Approximate values from a learned model for known or invented materials (not simulated directly)

We ran ML-r2SCAN+rVV10 with HSE06 band edges on rhombohedral KLaTe2 (10-14)/tetragonal Ba2ZrO4 (001) and found that its VBO (KLaTe2 − Ba2ZrO4) is 2.15 eV.
We ran ML-r2SCAN+rVV10 on P-31c Ti6O(10-11) on P-3m1 CaMg2N2(0001) (remark: this method failed a lab check) and found that its ideal work of separation (W_sep) is 2.09 J/m².
When Ta6Ge3Bi2O21 (C2/m) (at 300 K) is calculated with ML-r2SCAN, the isotopically pure lattice thermal conductivity is 2.22 W m⁻¹ K⁻¹.
We ran ML-r2SCAN on Ca3Mo on amorphous ZrO2 (remark: a learned potential made the glass; this method failed a lab check) and found that its effective work function is 3.55 eV.
We ran ML-r2SCAN on amorphous Ti64Zr36 (remark: a learned potential made the glass; the modulus is about 15% above a fully relaxed glass's) and found that its modulus of elasticity in tension is 74 GPa.
When K-terminated KMgF3 (001) (cubic perovskite structure) covered by CuZn (110) is calculated with ML-r2SCAN+rVV10 with HSE06 band edges, the Φ_Bn is 5.36 eV.
We ran ML-r2SCAN+rVV10 on amorphous Hf0.57Si0.43O2 (remark: a learned potential made the glass) and found that its modulus of elasticity in tension is 101 GPa.
We ran ML-r2SCAN+rVV10 on a tetragonal SrNb4O6 (001)/GaSe (0001) [P-6m2] stack (remark: this method failed a lab check) and found that its ideal work of separation (W_sep) is 0.59 J/m².
When AgMgPt2O6 (Cmmm) (at 300 K) is calculated with ML-r2SCAN, the isotopically pure lattice thermal conductivity is 18.0 W m⁻¹ K⁻¹.
When Sr3La15Al12O44 (R-3m) is calculated with ML-r2SCAN, the formation energy is -3.56 eV per atom.
When Mg3ScMn4Si (P-62m) is calculated with ML-r2SCAN, the plasma frequency is 2.19 eV.
We ran ML-r2SCAN+rVV10 on C2/c Cu6Sn5(100) on F-43m InP(110) (remark: this method failed a lab check) and found that its ideal work of separation (W_sep) is 1.17 J/m².
We ran ML-r2SCAN on LaAg3Ga3 (P2_1/m) and found that its plasma frequency is 3.89 eV.
When S-terminated Ti2SC (0001) (211 MAX structure) covered by Ir (001) is calculated with ML-r2SCAN+rVV10 (remark: this method failed a lab check), the separation work is 2.76 J/m².
We ran ML-r2SCAN+rVV10 on a (001) slab of Y2Sc6PdPt4Au3 (Amm2) and found that its surface energy is 1.42 J/m².
We ran ML-r2SCAN with HSE06 band edges on a Zr substitutional on La (Zr_La) in La3YO6 (Ia-3) (Δμ at the growth limit of lowest defect ΔH_f) (remark: further charges may be stable) and found that its formation energy with the Fermi level at midgap is -1.19 eV.
When a (100) slab of TiSiO4 (F-43m) (from the bulk band edges) is calculated with ML-HSE06, the ionization energy is 8.87 eV.
When Ni4Ag9Bi2Te4Pd9 (P4/mmm) is calculated with ML-r2SCAN, the bulk modulus B_0 is 108 GPa.
When amorphous Ga31Ge3S66 is calculated with ML-r2SCAN with HSE06's shift (remark: a learned potential made the glass; this method failed a lab check), the estimated Tauc optical gap is 2.40 eV.
We ran ML-r2SCAN+rVV10 on monolayer WSi2N4 on Cu(110) and found that its unrelaxed separation energy per unit area is 0.50 J/m².
We ran ML-r2SCAN on ScTi7C3Se2 (Cmcm) and found that its formation energy is -0.98 eV per atom.
When a (110) slab of SrCa2Pd2 (P4/mbm) is calculated with ML-PBEsol, the work function Φ is 2.62 eV.
We ran ML-r2SCAN+U on BaLa3Mn4O12 (P422) and found that its estimated band gap is 0.00 eV.
We ran ML-r2SCAN on Sr3La3CoPt5As6 (P3) and found that its bulk modulus B_0 is 88 GPa.